Surrogate-model predictions

When Th(100) [Fm-3m]/YbPd(111) [Pm-3m] is calculated with ML-estimated r2SCAN+rVV10, the work of separation is 2.98 J/m2.

We ran ML-estimated r2SCAN+rVV10 on Pm-3m TbZn(110) on P-3m1 Li2CeP2(0001) (remark: this method failed a lab check: work of separation) and found that its work of separation is 1.28 J/m2.